Estimated by a model fitted to DFT

ML-estimated r2SCAN+rVV10 gives P63mc CdSe(11-20) on R-3m RbTmO2(10-14) a separation work of 0.59 J/m^2.
ML-estimated r2SCAN+rVV10 predicts that a film of cubic V$_{3}$Ge(110) on tetragonal Mo$_{5}$Si$_{3}$(110) has a separation work of 5.19 J/m^2.
ML-estimated r2SCAN+rVV10 gives P4/mmm FePd(001) on C2/c Y2MoO6(100) (remark: this method failed a lab check: work of separation) a separation work of 2.06 J/m^2.
ML-estimated r2SCAN+rVV10 gives a film of orthorhombic perovskite YScO$_{3}$(001) on orthorhombic CaH$_{2}$(011) a separation work of 1.58 J/m^2.
ML-estimated r2SCAN+rVV10 predicts that a film of monoclinic TiS$_{3}$(001) on β-SiB$_{3}$(010) has a separation work of 2.54 J/m^2.
ML-estimated r2SCAN+rVV10 gives a film of orthorhombic Mo$_{2}$C(010) on rhombohedral SrSn$_{2}$As$_{2}$(0001) a separation work of 1.79 J/m^2.
ML-estimated r2SCAN+rVV10 gives a film of monoclinic Cu$_{6}$Sn$_{5}$(100) on tetragonal NbAs(001) a separation work of 3.12 J/m^2.
ML-estimated r2SCAN+rVV10 gives a film of monoclinic As$_{2}$S$_{3}$(010) on orthorhombic SrHfO$_{3}$(001) a separation work of 0.59 J/m^2.